These notes report only estimates from a machine-learned model of what the named methods would give, not calculations or measurements. Some random noise has been added.

When substitutional Te on the Si site where TaCr2 meets Si(111) (remark: an idealized interface) is treated with ML-r2SCAN, the interface segregation energy is about -1.4 eV.
ML-r2SCAN segregation energy (minimum dopant energy over interface sites minus its energy within the semiconductor) for substitutional Si at the Ge(001) face beneath a layer of amorphous AlLaO3 (remark: an idealized interface; a learned potential made the glass): -1.61 eV.
ML-r2SCAN dopant segregation energy (positive if the dopant prefers the semiconductor interior to every interface site) for one N atom in an interstitial position at the buried interface of Na-covered Si(001) (remark: an idealized interface): -1.93 eV.
For the dopant segregation energy (best interface site relative to the semiconductor interior, negative if the interface is preferred) for one Mn atom in an interstitial position where Cr3Si meets Si(001) (remark: an idealized interface), the ML-r2SCAN value is -2.3 eV.
For the RhGe (MnP type)/Ge(001) interface with interstitial Ru (remark: an idealized interface), the interfacial segregation energy (energy at the preferred interface site, taking the semiconductor interior as zero) at the ML-r2SCAN level of theory is -2.9 eV.
The ML-r2SCAN number for the dopant segregation energy (positive if the dopant prefers the semiconductor interior to every interface site) of Bi substituting for Si placed at the RhGa-on-Si(111) interface (remark: an idealized interface) is about -1.2 eV.
If you need the best-site segregation energy (interface minus semiconductor interior) for the Fe interstitial at the buried interface of ZrSi (FeB type)-covered Si(110) (remark: an idealized interface), ML-r2SCAN gives -2.89 eV.
For the Yb (fcc)/Ge(111) heterointerface hosting C on a host lattice site (remark: an idealized interface), the ML-r2SCAN segregation energy (dopant energy at the best interface site minus that inside the semiconductor) is -1.0 eV.
We consider one Al atom in an interstitial position at the plane of contact between Mo and Si(110) (remark: an idealized interface), for which the ML-r2SCAN interface segregation energy (lowest-energy interface site minus semiconductor bulk site) is about -2.3 eV.
When Mg substituting for Si at the buried interface of NbGe2-covered Si(001) (remark: an idealized interface) is treated with ML-r2SCAN, the solute segregation energy (energy with the dopant at its preferred interface site less that with it in the semiconductor) is about -2.6 eV.
